Surrogate-model predictions

crystal  functional  remark  ideal work of separation (W_sep) [J/m²]
Fd-3m SrPd2(110) on Fm-3m Rh(100)  ML-r²SCAN+rVV10  -  3.4
P63mc AlN(10-10) on R-3m Bi4Te3(10-14)  ML-r²SCAN+rVV10  -  1.18
Sc2C(0001)/Zr(0001) stack  ML-r²SCAN+rVV10  -  3.19
P-6m2 WC(10-10) on Fm-3m K2SiF6(111)  ML-r²SCAN+rVV10  this method failed a lab check: work of separation  0.32
Cs(100)/Sc2C(0001) stack  ML-r²SCAN+rVV10  -  0.64
Immm Ti3B4(001) on Pnnm CuSe2(001)  ML-r²SCAN+rVV10  -  3.23
Fm-3m NiSi2(110) on Pnma YF3(010)  ML-r²SCAN+rVV10  this method failed a lab check: work of separation  0.29
Pmmn CuTe(001) on I4/m Nb5Se4(100)  ML-r²SCAN+rVV10  -  0.18
FeRh(100)/MgCl2(0001) stack  ML-r²SCAN+rVV10  this method failed a lab check: work of separation  0.47
Pd3B(010)/NbIr3(110) stack  ML-r²SCAN+rVV10  -  4.01
CoSn(0001)/FeGa3(111) stack  ML-r²SCAN+rVV10  this method failed a lab check: work of separation  3.07
SrHg(110)/NaInSe2(01-12) stack  ML-r²SCAN+rVV10  this method failed a lab check: work of separation  1.14
Na3Sb(0001)/Mg4Nb2O9(0001) stack  ML-r²SCAN+rVV10  -  1.47
LiPd(0001)/Y2C(10-14) stack  ML-r²SCAN+rVV10  -  2.76
KH(100)/In4Se3(010) stack  ML-r²SCAN+rVV10  -  0.3
FeSi(100)/RbIO3(11-20) stack  ML-r²SCAN+rVV10  -  1.22
CoSi(100)/CrSi2(10-10) stack  ML-r²SCAN+rVV10  this method failed a lab check: work of separation  3.41
Immm Ti3B4(001) on Fm-3m TaC(100)  ML-r²SCAN+rVV10  -  4.85
Nb3B4(001)/Mo5Si3(100) stack  ML-r²SCAN+rVV10  -  4.63
Rh(110)/Ta2O5(110) stack  ML-r²SCAN+rVV10  this method failed a lab check: work of separation  1.57
Ag3PS4(100)/ZnSnP2(110) stack  ML-r²SCAN+rVV10  -  0.6
ZrGe(001)/TaB(111) stack  ML-r²SCAN+rVV10  -  3.12
Pt2Si3(0001)/Mg4Ta2O9(0001) stack  ML-r²SCAN+rVV10  this method failed a lab check: work of separation  1
Ba3SnO(100)/Ca(110) stack  ML-r²SCAN+rVV10  -  1.19